Estimates, from a fitted model

For each compound: ML-estimated energy gap [electron volts]; ML-estimated total thermal conductivity [W/(m K)]; ML-estimated Debye temperature θ_D [kelvin]
MgBe0.02Hg0.98Te2: 1.18 0.91 160
CuPb2O5 (C2/m): 1.32 3.58 270
YBiSeSO (P4/nmm): 0.60 1.37 230
NaPr2CuO4: 2.66 2.25 350
Ba2Ga2Se5: 2.42 0.75 200
Rb2SnBr5.82I0.18: 2.66 0.55 130
CsPbI1.99Br1.01: 1.99 0.246 110
Y0.4Nd0.6O1.4H0.2: 4.45 1.63 400